Estimates from a network trained on simulations for materials that may not exist

crystal & symmetry & method & vibrational Helmholtz energy A$_{vib}$ at 100 K [meV per atom] \\
\hline
Cu$_{3}$Ti$_{4}$Br$_{11}$Cl$_{6}$ & #164 & ML-r2SCAN+U+rVV10 & 21.0 \\